# Learned estimates of DFT results

With ML-DD-r2SCANH, we obtain for tetragonal dilithium telluride [I4$_{1}$/amd] an estimated bandgap of 3.9 eV.

Calculations on glassy Si$_{55}$S$_{45}$ with ML-DFT (r2SCAN) (remark: a learned potential made the glass) yield a static dielectric constant ε$_{0}$ of 7.5.

With ML-r2SCAN+rVV10, we obtain for 2L-AgSe$_{2}$Br (remark: this method failed a lab check) an ideal work of separation of 0.29 J/m².

Calculations on the hexagonal Th$_{2}$PbFe(0001) surface [P6$_{3}$/mmc] with ML-DFT (r2SCAN) yield an E$_{surf}$ of 1.0 J/m².

Calculations on Tb$_{0.7}$Zn$_{0.3}$O$_{1.16}$N$_{0.13}$ on an InP substrate with ML-r2SCAN with hybrid band edges (remark: a learned potential made the glass; this method failed a lab check; 4f levels left out) yield a conduction band discontinuity (barrier for electrons) of 1.7 eV.

Calculations on monoclinic Ba$_{2}$CeNpS$_{6}$ [P2$_{1}$/c] with ML-DFT (r2SCAN) yield an E$_{f}$ of -2.2 eV atom⁻¹.

Calculations on Pd-site Pt in orthorhombic Pd$_{6}$Ga$_{2}$S$_{9}$ [F222] with ML-r2SCAN with HSE06 band edges (remark: further charges may be stable) yield a (1+/0) level relative to the valence band maximum of 0.5 eV.

Calculations on PrNi3Ge2 [P-4m2] with ML-DFT (r2SCAN) yield a ħω_p of 4.2 eV.

With ML-DFT (r2SCAN), we obtain for amorphous Ga50Y40Sc10 oxide (remark: a learned potential made the glass) an estimated electronic gap counting tail states of 3.7 eV.

Calculations on 2L-MnSe$_{4}$Br with ML-r2SCAN+rVV10 (remark: this method failed a lab check) yield an ideal work of separation of 0.29 J/m².

Calculations on HfNbO₄ [Cm] with ML-DFT (r2SCAN) yield an E$_{f}$ of -3.2 eV atom⁻¹.

Calculations on monoclinic ordered Cs$_{0.5}$K$_{0.5}$ZnAs [C2] with ML-r2SCAN+rVV10 yield an estimated bandgap of 0.8 eV.